{"formula": "Au2YLa6", "sg": "C2/m", "xc": "ML-r²SCAN", "imaginary part of the dielectric constant at a wavelength of 633 nm": 22.6}
{"formula": "Al2Zn3La", "sg": "Immm", "xc": "ML-r²SCAN", "imaginary part of the dielectric constant at a wavelength of 633 nm": 33.1}
{"formula": "Au2Pd12Ag6NiCu3", "sg": "Cm", "xc": "ML-r²SCAN", "imaginary part of the dielectric constant at a wavelength of 633 nm": 17.1}
{"formula": "SnAuPdNi", "sg": "F-43m", "xc": "ML-r²SCAN", "imaginary part of the dielectric constant at a wavelength of 633 nm": 12.5}
{"formula": "Pd2CrHfSe2", "sg": "Imm2", "xc": "ML-r²SCAN", "imaginary part of the dielectric constant at a wavelength of 633 nm": 11.7}
{"formula": "InIrMnZr", "sg": "F-43m", "xc": "ML-r²SCAN", "imaginary part of the dielectric constant at a wavelength of 633 nm": 14.6}
{"formula": "TaBa6As9O13", "sg": "P-4m2", "xc": "ML-r²SCAN", "imaginary part of the dielectric constant at a wavelength of 633 nm": 2.2}
{"formula": "MgTi5Mn4", "sg": "P4/mmm", "xc": "ML-r²SCAN", "imaginary part of the dielectric constant at a wavelength of 633 nm": 24.6}
{"formula": "Ir2CoTa9Mg24", "sg": "C2/m", "xc": "ML-r²SCAN", "imaginary part of the dielectric constant at a wavelength of 633 nm": 22.9}
{"formula": "Cu47Zn13Yb12Li2", "sg": "I-4m2", "xc": "ML-r²SCAN", "imaginary part of the dielectric constant at a wavelength of 633 nm": 12.8}
{"formula": "Ir8Hg3Co2Tb6", "sg": "Immm", "xc": "ML-r²SCAN", "imaginary part of the dielectric constant at a wavelength of 633 nm": 23.6}
{"formula": "Ni6MoCa", "sg": "Pmm2", "xc": "ML-r²SCAN", "imaginary part of the dielectric constant at a wavelength of 633 nm": 30.8}
{"formula": "Pr8H7Ru2Pt7", "sg": "P4/nmm", "xc": "ML-r²SCAN", "imaginary part of the dielectric constant at a wavelength of 633 nm": 17.4}
{"formula": "InRu3Ag4Sc2", "sg": "P-4m2", "xc": "ML-r²SCAN", "imaginary part of the dielectric constant at a wavelength of 633 nm": 22.1}
{"formula": "Pt4NiSr3", "sg": "Pmmn", "xc": "ML-r²SCAN", "imaginary part of the dielectric constant at a wavelength of 633 nm": 15.8}
{"formula": "SrAu2ZnSn", "sg": "Imm2", "xc": "ML-r²SCAN", "imaginary part of the dielectric constant at a wavelength of 633 nm": 21.1}
{"formula": "Ga3Ni2", "sg": "P-3m1", "xc": "ML-r²SCAN", "imaginary part of the dielectric constant at a wavelength of 633 nm": 17.7}
{"formula": "In9Pd2Ba3", "sg": "Immm", "xc": "ML-r²SCAN", "imaginary part of the dielectric constant at a wavelength of 633 nm": 20.5}
{"formula": "Zn8AuCa3", "sg": "R3m", "xc": "ML-r²SCAN", "imaginary part of the dielectric constant at a wavelength of 633 nm": 20.5}
{"formula": "SrAg2In2", "sg": "C2/m", "xc": "ML-r²SCAN", "imaginary part of the dielectric constant at a wavelength of 633 nm": 14.1}
{"formula": "In6V2Ti9Ta4Zr3", "sg": "P21", "xc": "ML-r²SCAN", "imaginary part of the dielectric constant at a wavelength of 633 nm": 22.7}
{"formula": "Rh3Pt3ThLa3C", "sg": "Pmn21", "xc": "ML-r²SCAN", "imaginary part of the dielectric constant at a wavelength of 633 nm": 19.9}
{"formula": "Ag3NiTi8", "sg": "P4/mmm", "xc": "ML-r²SCAN", "imaginary part of the dielectric constant at a wavelength of 633 nm": 29.7}
{"formula": "Y4Ir2InGe4", "sg": "C2/m", "xc": "ML-r²SCAN", "imaginary part of the dielectric constant at a wavelength of 633 nm": 19.4}